{"formula": "SrZnPF", "sg": "P4/nmm", "case": "Li atom occupying a Zn lattice site (LiZn), in the growth that favours it most", "xc": "ML-r2SCAN with HSE06 band edges", "remark": "further charges may be stable", "midgap formation energy [eV]": -0.35}